Output of a DFT surrogate for known or invented materials

Within ML-r2SCAN meta-GGA, CeCoO3 in Fdd2, orthorhombic is found to have an electronic permittivity by r2SCAN of 7.4.